Surrogate-model predictions

Cu (111) (Fm-3m)/SrMg2As2 (10-11) (P-3m1) stack
functional: ML-estimated r2SCAN+rVV10
remark: this method failed a lab check: work of separation
work of separation: 1.22 J/m²

Mg (0001) (P6_3/mmc)/RbLuS2 (0001) (R-3m) stack
functional: ML-estimated r2SCAN+rVV10
remark: this method failed a lab check: work of separation
work of separation: 0.23 J/m²

PtAl (100) (P2_13)/RuGe (100) (P2_13) stack
functional: ML-estimated r2SCAN+rVV10
remark: this method failed a lab check: work of separation
work of separation: 3.59 J/m²

Ti3AlN (110) (Pm-3m)/CdS (100) (F-43m) stack
functional: ML-estimated r2SCAN+rVV10
remark: this method failed a lab check: work of separation
work of separation: 3.14 J/m²

Sb2Te3 (0001) (R-3m)/Ge2Sb2Te5 (0001) (P-3m1) stack
functional: ML-estimated r2SCAN+rVV10
work of separation: 0.33 J/m²

MgB2 (10-10) (P6/mmm)/Mg2Sn (111) (Fm-3m) stack
functional: ML-estimated r2SCAN+rVV10
remark: this method failed a lab check: work of separation
work of separation: 1.7 J/m²

K (110) (Im-3m)/Cu3Al (100) (Pmmn) stack
functional: ML-estimated r2SCAN+rVV10
work of separation: 1.09 J/m²

molybdenum disilicide-type WSi2 (001) with a Cu3Au (111) overlayer
functional: ML-estimated r2SCAN+rVV10
remark: this method has passed no lab check, and failed one on pairs that react
work of separation: 3.04 J/m²

IrP3 (100) (Im-3)/BaMoO4 (001) (I4_1/a) stack
functional: ML-estimated r2SCAN+rVV10
work of separation: 0.57 J/m²

I4/mmm WSi2(001) on R-3m Y2C(0001)
functional: ML-estimated r2SCAN+rVV10
work of separation: 3.76 J/m²

Pm-3m YbPd(110) on Pm-3m ScPt3(110)
functional: ML-estimated r2SCAN+rVV10
work of separation: 3.56 J/m²

Pd (111) (Fm-3m)/Ac (110) (Fm-3m) stack
functional: ML-estimated r2SCAN+rVV10
work of separation: 3.85 J/m²